Estimated by a model fitted to DFT

With estimated HSE, we obtain for the (C_N + Ca_Ga) complex in α-gallium nitride a binding energy for C_N^-1 + Ca_Ga^-1 -> (C_N–Ca_Ga)^-2 (positive if bound) of -1.16 eV.
Calculations on Ta on Y's site next to Zr on Y's site in cubic Y2O3 (space group Ia-3) with ML-HSE yield a binding energy for Ta_Y^-1 + Zr_Y^-1 -> (Ta_Y–Zr_Y)^-2 (positive if bound) of 0.34 eV.
Calculations on the Zn–vacancy pair moving on the N sublattice in rock-salt titanium nitride (space group Fm-3m) with surrogate r²SCAN yield a migration barrier of 3.53 eV.
With ML-estimated HSE, we obtain for Ca on Al's site next to Fe on Al's site in α-Al2O3 (space group R-3c) a binding energy for Ca_Al^-1 + Fe_Al^-1 -> (Ca_Al–Fe_Al)^-2 (positive if bound) of -0.31 eV.
With ML-estimated HSE, we obtain for the (Na_B + Si_B) complex in cubic boron arsenide (space group F-43m) (remark: shallow levels aren't counted) a (0/-1) acceptor level above the valence band of 0.73 eV.
Calculations on interstitial Cr next to interstitial O in α-quartz SiO2 (space group P3221) with ML-HSE (remark: shallow levels aren't counted) yield a (+2/+1) double donor level above the valence band of 0.91 eV.
Calculations on S migration by the interstitial mechanism in GaP (space group F-43m) (zinc-blende, charge +1) with ML-estimated r²SCAN yield a migration barrier of 1.18 eV.
With surrogate HSE, we obtain for the (K_Si + Sn_Ge) complex in zinc-blende Si0.5Ge0.5 (compositionally ordered alloy) a binding energy for neutral pair from neutral constituents (positive if bound) of 0.36 eV.